Estimates for ideal, clean interfaces

When SmRh(110)/YGa2(0001) is calculated with surrogate r²SCAN+rVV10, the work of separation is 2.53 J/m².
We ran surrogate r²SCAN+rVV10 on ScRh3(100)/Cu2CdSnTe4(001) (remark: this method failed a lab check: work of separation) and found that its work of separation is 2.56 J/m².
When NbIr(101)/ilmenite-type CaSnO3(10-14) is calculated with surrogate r²SCAN+rVV10 (remark: this method failed a lab check: work of separation), the work of separation is 2.07 J/m².
We ran surrogate r²SCAN+rVV10 on c-BN(100)/LaSF(101) and found that its work of separation is 1.73 J/m².
When RbF(100)/WSe2(0001) is calculated with surrogate r²SCAN+rVV10, the work of separation is 0.26 J/m².
When SmRh(111)/ThCl4(101) is calculated with surrogate r²SCAN+rVV10 (remark: this method failed a lab check: work of separation), the work of separation is 1.16 J/m².
When Zr3Al3C5(0001)/SmRh(100) is calculated with surrogate r²SCAN+rVV10, the work of separation is 3.73 J/m².
When Pt3Te4(0001)/Pt(110) is calculated with surrogate r²SCAN+rVV10, the work of separation is 2.21 J/m².
We ran surrogate r²SCAN+rVV10 on CoPt(101)/rhombohedral Al2O3(0001) (remark: this method failed a lab check: work of separation) and found that its work of separation is 1.64 J/m².
We ran surrogate r²SCAN+rVV10 on Pd(001) deposited on HfC(110) (remark: this method has passed no lab check, and failed one on pairs that react) and found that its work of separation is 4.46 J/m².
We ran surrogate r²SCAN+rVV10 on Fm-3m LaS(100) on Pm-3m VIr3(100) and found that its work of separation is 2.68 J/m².
When Ru7B3(10-10)/Cu(111) is calculated with surrogate r²SCAN+rVV10, the work of separation is 3.64 J/m².
When Fm-3m Au(100) on Fm-3m ScSb(100) is calculated with surrogate r²SCAN+rVV10, the work of separation is 1.9 J/m².
When V(110) deposited on Ta2C(0001) is calculated with surrogate r²SCAN+rVV10 (remark: this method has passed no lab check, and failed one on pairs that react), the work of separation is 5.55 J/m².
We ran surrogate r²SCAN+rVV10 on PtGe(011)/V5Si3(110) and found that its work of separation is 3.45 J/m².
When LuRh2(111)/ZrTe(10-10) is calculated with surrogate r²SCAN+rVV10, the work of separation is 1.79 J/m².
When Ce(111) on Ti2N(110) (anti-rutile structure) is calculated with surrogate r²SCAN+rVV10 (remark: this method has passed no lab check, and failed one on pairs that react), the work of separation is 2.89 J/m².
We ran surrogate r²SCAN+rVV10 on Fm-3m CsH(110) on F-43m ScAuSn(110) and found that its work of separation is 1.23 J/m².
When Ni3N(11-21)/As2Te3(001) is calculated with surrogate r²SCAN+rVV10 (remark: this method failed a lab check: work of separation), the work of separation is 1.88 J/m².
When NaBr(110)/Ag2SO4(011) is calculated with surrogate r²SCAN+rVV10, the work of separation is 0.96 J/m².
When WN(10-10)/RuSi(100) is calculated with surrogate r²SCAN+rVV10 (remark: this method failed a lab check: work of separation), the work of separation is 2.57 J/m².
When VIr3(110)/Rh(100) is calculated with surrogate r²SCAN+rVV10, the work of separation is 5.75 J/m².
We ran surrogate r²SCAN+rVV10 on Mg(0001) deposited on SnO2-terminated BaSnO3(001) (remark: this method failed a lab check: a work of adhesion's change between two substrates) and found that its work of separation is 2.02 J/m².
We ran surrogate r²SCAN+rVV10 on LaPd3(100)/ZrGe2(001) and found that its work of separation is 3.09 J/m².
When Ti3AlC(111)/Ta2N(0001) is calculated with surrogate r²SCAN+rVV10, the work of separation is 6.05 J/m².
We ran surrogate r²SCAN+rVV10 on Cu(100)/Bi2Ir2O7(111) and found that its work of separation is 2 J/m².
We ran surrogate r²SCAN+rVV10 on Pd2Si(0001)/TaB(010) and found that its work of separation is 4.61 J/m².
We ran surrogate r²SCAN+rVV10 on Mo2C(101)/IrGe4(0001) and found that its work of separation is 3.4 J/m².
We ran surrogate r²SCAN+rVV10 on TiRu(111)/Ru7B3(0001) and found that its work of separation is 5.06 J/m².
We ran surrogate r²SCAN+rVV10 on TiTc(100)/RuO2(110) and found that its work of separation is 6.08 J/m².
When BaPd(010)/NbB(001) is calculated with surrogate r²SCAN+rVV10, the work of separation is 1.54 J/m².
We ran surrogate r²SCAN+rVV10 on W5Si3(110)/TiTe2(0001) and found that its work of separation is 1.34 J/m².